# Properties predicted by machine learning for known or invented materials (not simulated directly)

formula & symmetry & functional & permittivity at 633 nm (ε2) \\
\hline
Mo4MgAl3 & P4/mmm & ML-r2SCAN & 19 \\
Tl3PO7 & Cmcm & ML-r2SCAN & 3 \\
YLa8Se4S3 & R-3m & ML-r2SCAN+rVV10 & 3 \\
SrLaCuH4PtAu2 & I-4m2 & ML-r2SCAN & 10 \\
Ni9V2Ge & P4/mmm & ML-r2SCAN & 40 \\
AlNb2Hf & P21/m & ML-r2SCAN & 23 \\
PtAgZnY5 & Cmmm & ML-r2SCAN & 15 \\
Pd5Zn & P4/mmm & ML-r2SCAN & 18 \\
Ru4Re7ZrBa2O30 & Amm2 & ML-r2SCAN & 4 \\
ordered VW0.5Mo0.5 & P4/mmm & ML-r2SCAN & 27 \\
Mn2PdV3 & P4/mmm & ML-r2SCAN & 22 \\
Pt2Sn2FeZnBa2 & P4/mmm & ML-r2SCAN & 14 \\
Rh2PtAl & P4/mmm & ML-r2SCAN & 26 \\
YPt2Ge2 & P4/nmm & ML-r2SCAN & 13 \\
SnAgBa3 & P21/m & ML-r2SCAN & 14 \\
Au4Pt3InCa2 & P-4m2 & ML-r2SCAN & 16 \\